Machine-learning estimates, not calculations

compound & space group & system & method & remark & result \\
\hline
diamond cubic Si & Fd-3m & S at a Si site paired with a Cr_i interstitial & estimated HSE06 & shallow levels aren't counted & +2/+1 level, VBM-referenced 0.1 eV \\
zinc-blende GaP & F-43m & Cd on the Ga site paired with a C atom at an interstitial site & ML-estimated HSE06 & shallow levels aren't counted & position of the +1/0 level above the VBM 0.48 eV \\
monoclinic HfO2 & - & 0 state of interstitially diffusing S & ML-HSE06 & - & kinetic barrier to long-range diffusion 1.91 eV \\
alpha-Al2O3 & R-3c & Fe on the Al site next to N substituting for O & estimated HSE06 & - & binding energy of the +2 complex 0.81 eV \\
diamond-cubic Ge & Fd-3m & extra, interstitial Mn atom next to an O atom at an interstitial site & ML-predicted HSE06 & - & binding energy (positive if they attract) (Mn_i(+1) + O_i(0) → Mn_i–O_i(+1)) 0.68 eV \\
indium gallium zinc oxide InGaZnO$_4$ & P2/m & complex of Zr substituting for Zn and an interstitial vanadium atom, ordered alloy phase & ML-predicted HSE06 & shallow levels aren't counted & (+5/+4) level's depth below the conduction band minimum 1.58 eV \\
ZrO2 & - & Cr interstitial carrying total charge +3, tetragonal & ML-predicted HSE06 & - & energy barrier for diffusion (excluding formation) 2.23 eV \\
wurtzite GaN & P63mc & nearest-neighbour pair of Li at an interstitial site and H at an interstitial site & ML-predicted HSE06 & - & binding energy (positive if they attract) (H_i(+1) + Li_i(+1) → H_i–Li_i(+2)) -0.23 eV \\
rutile TiO2 & - & N on O's site next to interstitial F & surrogate HSE06 & - & binding energy of the neutral pair 1.35 eV \\
C & Fd-3m & 1NN complex of the Be-on-C substitution with a single Hf atom replacing C & ML-estimated HSE06 & - & binding energy (attraction positive) for Be_C(-1) + Hf_C(0) → Be_C–Hf_C(-1) 2.03 eV \\
zinc-blende GaAs & - & V_Ga defect with the Sc_Ga substitutional defect as its nearest neighbour & surrogate HSE06 & - & binding energy (positive if they attract) (Fermi level at the valence band's top) 0.14 eV \\
GaSb & F-43m & La migration by the interstitial mechanism, zinc-blende, charge +3 & ML-predicted HSE06 & - & long-range migration barrier 1.52 eV \\
fluorite CaF2 & - & Sc_Ca-Na_i pair & ML-HSE06 & shallow levels aren't counted & energy of the +2/+1 transition above the valence band top 7.48 eV \\
α-quartz SiO2 & - & substitutional Ga on the Si sublattice next to Re in place of one Si atom & surrogate HSE06 & shallow levels aren't counted & (+2/+1) level measured from the valence band maximum 1.32 eV \\
YF3 & Pnma & interstitial Hf atoms, q = +4, orthorhombic & surrogate r2SCAN & - & long-range migration barrier 2.41 eV \\
bulk 2H-MoS2 & - & Cl interstitial immediately neighbouring one Re atom in place of a host Mo atom & ML-predicted HSE06 & shallow levels aren't counted & +2/+1 level, VBM-referenced 0.35 eV \\
β-Ga2O3 & C2/m & nearest-neighbour configuration of substitutional Ca on the Ga site and an interstitial Mn atom & ML-predicted HSE06 & shallow levels aren't counted & energy of the +2/+1 transition above the valence band top 1.85 eV \\
zinc-blende ZnS & - & As on S's site next to Ti on Zn's site & surrogate HSE06 & - & binding energy for E_F pinned at the conduction band's bottom 0.24 eV \\
bixbyite In2O3 & Ia-3 & C_In-Zr_In complex & ML-HSE06 & shallow levels aren't counted & ε(+3/+2) measured down from the conduction band edge 2.46 eV \\
Si2N2O & Cmc21 & Cu migration by the interstitial mechanism, orthorhombic, charge -1 & ML-estimated r2SCAN & - & long-range migration barrier 0.52 eV \\
Au & - & vacancy-mediated C_Au (V_Au partner), fcc & surrogate r2SCAN & - & migration barrier 0.68 eV \\
4H-SiC & P63mc & one Ti atom in place of a host Si atom directly beside the C interstitial & ML-estimated HSE06 & shallow levels aren't counted & +1/0 level below the conduction band minimum 1.78 eV \\
B3 AlAs & - & Cu on Al's site next to interstitial Na & surrogate HSE06 & shallow levels aren't counted & 0/-1 level relative to the VBM 0.54 eV \\
CdTe & F-43m & Br in interstitial configuration, q = +1, zinc-blende & estimated r2SCAN & - & migration energy 0.56 eV \\